A fitted model's guesses

formula  space group  functional  remark  result
Ru₃Ir on amorphous SiO₂  -  ML-r2SCAN meta-GGA  a learned potential made the glass; this method failed a lab check  EWF 4.45 eV
amorphous SiO₂–HfO₂ dielectric stack incorporating a layer of Gd–Nb–O with cation fractions of 50% Gd and 50% Nb  -  ML-r2SCAN meta-GGA  a learned potential made the glass; this method failed a lab check; the HfO2 is largely crystalline  ΔVth -0.208 V
Ibam Ti6Ge5(110) on P4/nmm BaZrN2(001)  -  ML-r²SCAN+rVV10  this method failed a lab check  ideal work of separation 1.31 J/m2
Rb₃PoS₂  #189  ML-HSE06 hybrid DFT  -  predicted bandgap 1.31 eV